{"compound": "InxGa1−xAs (x = 0.4375)–MgS heterointerface grown on GaAs(110)", "method": "ML-HSE06+SOC", "remark": "this method failed a lab check", "conduction band offset Ec(MgS) − Ec(In0.4375Ga0.5625As) [eV]": 0.86}
{"compound": "ZnS0.3125Se0.1875Te0.5–GaP heterointerface grown on InP(001)", "method": "ML-HSE06+SOC", "remark": "this method failed a lab check", "conduction band offset Ec(GaP) − Ec(ZnS0.3125Se0.1875Te0.5) [eV]": -0.50}
{"compound": "InAs1−xPx (x = 0.75)–In0.8125Ga0.1875As0.8125Sb0.1875 heterointerface grown on In0.0625Al0.9375Sb(110)", "method": "ML-HSE06+SOC", "remark": "this method failed a lab check", "conduction band offset Ec(In0.8125Ga0.1875As0.8125Sb0.1875) − Ec(InAs0.25P0.75) [eV]": -0.17}
{"compound": "Hg0.625Cd0.375Te/AlSb on GaSb(110)", "method": "ML-HSE06+SOC", "remark": "this method failed a lab check", "conduction band offset Ec(AlSb) − Ec(Hg0.625Cd0.375Te) [eV]": 0.98}
{"compound": "AlxGa1−xAs (x = 0.4375)–Si1−xGex (x = 0.90625) heterointerface grown on InP(110)", "method": "ML-HSE06+SOC", "remark": "this method failed a lab check", "conduction band offset Ec(Si0.09375Ge0.90625) − Ec(Al0.4375Ga0.5625As) [eV]": -0.44}
{"compound": "Zn0.25Cd0.75Se/In0.1875Al0.8125As0.1875Sb0.8125 on In0.75Al0.25As(001)", "method": "ML-HSE06+SOC", "remark": "this method failed a lab check", "conduction band offset Ec(In0.1875Al0.8125As0.1875Sb0.8125) − Ec(Zn0.25Cd0.75Se) [eV]": 1.05}
{"compound": "AlxGa1−xAs (x = 0.875)–InxAl1−xAs (x = 0.0625) heterointerface grown on GaAs(001)", "method": "ML-HSE06+SOC", "remark": "this method failed a lab check", "conduction band offset Ec(In0.0625Al0.9375As) − Ec(Al0.875Ga0.125As) [eV]": -0.05}
{"compound": "Zn0.0625Cd0.9375S0.0625Te0.9375–ZnxCd1−xTe (x = 0.5) heterointerface grown on CdTe(110)", "method": "ML-HSE06+SOC", "remark": "this method failed a lab check", "conduction band offset Ec(Zn0.5Cd0.5Te) − Ec(Zn0.0625Cd0.9375S0.0625Te0.9375) [eV]": 0.16}